A fitted model's guesses (not first-principles results)

Crystal	Functional	Remark	Static dielectric constant
W0.85Ba0.15O2.7 glass	ML-r2SCAN meta-GGA	a learned potential made the glass	11.0